According to ML-r2SCAN, Ca10 O25 P6 (space group P3) has a r²SCAN bandgap excluding SOC of 4.09 eV.
At the ML-r2SCAN level, F8 Ge1 Mg2 (space group C2/m) shows a r²SCAN bandgap excluding SOC of 6.57 eV.
According to ML-r2SCAN, Cr1 Se4 U1 (space group P2/m) has a r²SCAN bandgap excluding SOC of 0.50 eV.
According to ML-r2SCAN, Rb4Ba2Sn6H10O7 (space group P-1) has a r²SCAN bandgap excluding SOC of 2.32 eV.
According to ML-r2SCAN, Mn2 O5 Te2 (space group P2₁/c) has a r²SCAN bandgap excluding SOC of 2.08 eV.
According to ML-r2SCAN, Ca8 Cl2 F2 N1 P3 (space group R3̄m) has a r²SCAN bandgap excluding SOC of 1.91 eV.
According to ML-r2SCAN, Cd3 Cl2 O2 (space group Cc) has a r²SCAN bandgap excluding SOC of 1.43 eV.
At the ML-r2SCAN level, F6 Rb2 Ti1 (space group Fm3̄m) shows a r²SCAN bandgap excluding SOC of 5.69 eV.
According to ML-r2SCAN, CaCdGeSe4 (space group Ama2) has a r²SCAN bandgap excluding SOC of 1.78 eV.
According to ML-r2SCAN, Rb2PdS2 (space group P21/c) has a r²SCAN bandgap excluding SOC of 1.30 eV.
According to ML-r2SCAN, LiRb3K2I6 (space group C2/m) has a r²SCAN bandgap excluding SOC of 4.53 eV.
At the ML-r2SCAN level, N34H24Br2O6 (space group P-1) shows a r²SCAN bandgap excluding SOC of 3.37 eV.